# Surrogate-model predictions for materials that may not exist (not first-principles results)

[ML-r2SCAN] amorphous Al39H44N17 at 2.160 g/cm³ (remark: a learned potential made the glass): static relative permittivity εr = 7.6